Compound; Space group; System; Theory; Remark; Result
cubic Fe₂ZrRh; Fm3̄m, #225; -; ML-r2SCAN; -; ħω_p 4.25 eV
hexagonal NbB₄Mo₇C₄; P6₃mc, #186; -; ML-r2SCAN; -; formation enthalpy -0.33 eV per atom
β-AlIn0.25Ga0.75O3/β-Ga2O3 on β-Al0.25Ga1.75O3(010); -; -; an ML model of a dielectric-dependent hybrid+SOC; this method failed a lab check; valence band offset ΔE_v (positive if lower in β-Ga₂O₃) -0.06 eV
Sr₀.₅Pb₀.₅Zr₀.₇₅Ti₀.₂₅O₃/KSb₀.₇₅Ta₀.₂₅O₃ heterojunction grown on La₀.₅Y₀.₅Ga₀.₂₅Sc₀.₇₅O₃(001); -; -; an ML model of a dielectric-dependent hybrid+SOC; this method failed a lab check; conduction band offset ΔE_c (positive if lower in Sr₀.₅Pb₀.₅Zr₀.₇₅Ti₀.₂₅O₃) -1.95 eV
BaAl5P2; C2/m; -; ML-r2SCAN; -; shear elastic modulus 33.8 GPa
orthorhombic Zn₂SiO₄ (zinc orthosilicate); Imma, #74; (010)-oriented surface, from the bulk band edges; ML-HSE06; -; ionization energy 7.20 eV
cubic Nb₇Fe₉Sb₈; F4̄3m, #216; -; ML-r2SCAN; -; shear elastic modulus 74 GPa
Cs4Cu3Ni2Ag2O12; P-4; -; ML-r²SCAN+U+rVV10; -; effective mass of electrons 6.4 mₑ
Ge/Ge₀.₈₇₅Si₀.₁₂₅ heterojunction grown on GaAs(001); -; -; ML-HSE06+SOC; this method failed a lab check; conduction band offset ΔE_c (positive if lower in Ge) 0.02 eV
Fm-3m KCl(110) on Cmc21 Gd3GaO6(110); -; -; ML-r²SCAN+rVV10 with HSE06 band edges; 4f levels left out; valence band offset ΔE_v (positive if lower in Gd₃GaO₆) -1.13 eV
Cu₆Sn₅ (110) [C2/c]/TaON (100) [P2₁/c]; -; -; ML-r²SCAN+rVV10; this method failed a lab check; work of separation per unit area 1.04 J/m^2
SnO₂ (100) [P4₂/mnm]/V₃Ge (110) [Pm3̄n], fit 4; -; -; ML-r²SCAN+rVV10; this method failed a lab check; work of separation per unit area 4.86 J/m^2
tetragonal BY₂Si₂; I4/mmm, #139; (001)-oriented surface; an ML model of the study of adsorption in HSE06+D4 (starting from r²SCAN's structures); -; adsorption energy E_ads of CH₃ calculated using HSE06 with the D4 dispersion correction 0.12 eV
amorphous Sn87Zr9Ta4 oxide; -; -; ML-r²SCAN+rVV10; a learned potential made the glass; mass density (ρ) 6.52 g cm⁻³
Pd (palladium); -; single titanium impurity atom; ML-r2SCAN; -; heat of solution with respect to the pure elemental solute -3.23 eV
AlGaAs₂ (100) [P4̄m2] [zincblende (110)]/BN (110) [F4̄3m] stack; -; -; ML-r²SCAN+rVV10 with HSE06 band edges; -; valence band offset ΔE_v (positive if lower in BN) 2.36 eV